Task: estimate the ML-r²SCAN result for KLaYTlS4 in P2.
Answer: E_f -1.93 eV atom⁻¹

Task: estimate the ML-r²SCAN result for FeCo2P3 in #62.
Answer: E_f -0.47 eV atom⁻¹